Estimates, from a fitted model

# ML-estimated forbidden gap [electron volts]
cerium bismuth sulfide (CeBiS₃) | 0.87
barium strontium aluminum oxide (Ba₀.₉₉Sr₀.₀₁Al₂O₄) | 6.54
barium hafnium iridium oxide (Ba₂HfIrO₆) | 1.04
Cd₃S₂Cl₂ | 2.91
Rb₄Nd₆Si₃O₁₇ | 5.60
ScCu(PSe₃)₂ | 1.52
Sn0.09Ge0.91 | 0.49
tin indium sulfide (Sn₀.₇In₀.₃S) | 1.17
MgO0.6S0.4 | 5.58
Ca₀.₃Mn₀.₇ZnTeO [P6₃mc, no. 186] | 1.91
Ca₃Ga₆H₁₆O₂₀ | 5.31
BaBiS2F | 1.16
zinc manganese oxide (Zn₀.₁₆Mn₂.₈₄O₄) | 2.26
Bi₀.₄₆Sb₁.₅₄Se₂.₁S₀.₉ | 1.00
(NH₄)₂CuAl₄ | 3.12
Cd0.98Hg0.02Se | 1.60